Estimates, from a fitted model

Columns: ML-estimated average volume per atom [Å^3]; ML-estimated bulk modulus [GPa]; ML-estimated modulus of rigidity [gigapascals]; ML-estimated highest optical phonon frequency [THz]; ML-estimated Young's modulus [GPa]
YGe₄Ru₄, 16.06 167 80 9.79 208
LiSiAg₂, 15.13 84 34 11.6 92
HoSiAg₀.₈Au₀.₂, 19.54 104 61 9.30 151
MoSNCl₄F₅, 20.2 10.1 5.3 38.3 13.6
K₂RbH₄Cl₃O₂, 18.89 16.8 8.0 69.9 20.2
FeH₆O₂F₅, 9.53 24.4 15 80.0 36.7
LaNa₃Te₂O₉, 13.63 77 39 23.2 99
C3H3PICl2, 18.23 7.8 4.4 94.8 11.0
C₁₃H₃F₂Cl₂Se₂, 13.85 11.3 6.2 92.5 15.5
Rb4S4Si, 31.2 18.7 7.8 17.1 20.1
AlNd₂Si₂, 22.1 83 52 11.9 129
CdNa₄As₂ (#166), 27.8 24.7 13 7.98 31.1
O₇SeSm₂Sr, 13.74 120 57 24.2 145
Li₂H₆Se₃PtC₄N₄, 14.74 13.2 7.1 95.7 17.9
Fe₂Cu₃SbO₆, 11.95 128 41 21.1 109
Bi₅Er, 31.5 45.3 14 3.69 38.3
K₀.₂Na₄.₈P₃H₂₈O₂₂, 9.57 25.1 12 90.9 31.2
Sr3Zn2Cl2O4, 16.37 72 38 16.7 99
Rb₂SeMo₃O₁₂, 15.57 39.3 18 30.3 47.4
HfK₂Cl₆, 27.8 15.6 8 9.89 21.3
NI₃C₄Cl₁₀, 27.4 8.2 4.0 42.4 10.3
Cu₂SmO₄, 11.41 153 60 18.9 159
YbCsN₂O₇, 15.71 26.8 13 44.5 34.1
Cu₄H₆C₆N₉I₃O (#194), 14.72 16.2 7.5 104 19.4